Estimated by a model fitted to DFT

estimated r2SCAN+rVV10 gives hexagonal Zr3Al3C5(0001) covered by cubic ScAl3(110) a work of separation of 2.39 J/m2.
estimated r2SCAN+rVV10 predicts that full-Heusler Co2MnGe(100) covered by hexagonal LaZn5(0001) has a work of separation of 3.71 J/m2.
estimated r2SCAN+rVV10 predicts that body-centered cubic Ta(110) covered by orthorhombic ZrSi(010) has a work of separation of 4.73 J/m2.
estimated r2SCAN+rVV10 predicts that tetragonal Hf3Si2(100) covered by cubic PdCu3(110) has a work of separation of 4 J/m2.
estimated r2SCAN+rVV10 predicts that Y(0001) on MoO2(010) (tugarinovite structure) (remark: this method has passed no lab check, and failed one on pairs that react) has a work of separation of 3.68 J/m2.
estimated r2SCAN+rVV10 predicts that cubic SrF2(110) covered by rhombohedral Ni3Se2(10-11) (remark: this method failed a lab check: work of separation) has a work of separation of 0.4 J/m2.
estimated r2SCAN+rVV10 gives delafossite PtCoO2(11-20) covered by orthorhombic Nb2B3(010) a work of separation of 4.4 J/m2.
estimated r2SCAN+rVV10 predicts that hexagonal Zn(10-10) covered by α-Co2Si(001) has a work of separation of 2.77 J/m2.